Calculated results with some random noise added

TiO2 (I41/amd), Pd_i migration, anatase, charge state +2 / approximate r2SCAN / barrier to long-range migration in three dimensions: 1.16 eV
CaF2 (Fm-3m), Zr_i migration, fluorite-type, charge state +4 / approximate r2SCAN (remark: 2 of the search's elastic bands or relaxations gave no result, which could hide a lower path; In r2SCAN a form with the displaced host atom further from the guest, or the host further rearranged, lies up to 0.8 eV below the lowest compact form; The r2SCAN search in 324 sites also met a path whose top is at only about 2.4 eV; The lowest form's or the saddle's largest moves, in the smaller cell and then in HSE06, add up to over 0.8 Å, so HSE06's value is less sure) / barrier to long-range migration in three dimensions: 2.75 eV
YOF (R-3m), Ru migration by the interstitial mechanism, rhombohedral, charge +1, unpaired electrons: 1 / approximate r2SCAN (remark: The lowest form's or the saddle's largest moves, in the smaller cell and then in HSE06, add up to over 0.8 Å, so HSE06's value is less sure) / migration barrier in the (0 0 1) plane: 2.78 eV
Mo, He_i migration / approximate r2SCAN / barrier to long-range migration in three dimensions: 0.71 eV
YF3 (Pnma), Ge_i migration, orthorhombic, charge state 0 / approximate r2SCAN / migration energy along [0 1 0]: 0.67 eV
Si2N2O (Cmc21), C_i migration, orthorhombic, charge state 0 / approximate r2SCAN (remark: At the highest saddle the closed shell isn't the lowest electronic state) / barrier to long-range migration in three dimensions: 3.93 eV
Ge, Co_i migration, charge state +1, unpaired electrons: 2 / approximate r2SCAN (remark: The search reached its limit of time before it had tried every likely hop, so a lower path is likelier than usual) / barrier to long-range migration in three dimensions: 0.42 eV
GaP, gallium-vacancy-assisted migration of gallium-site aluminum, charge state -3 / approximate HSE06 / barrier to long-range migration in three dimensions: 2.11 eV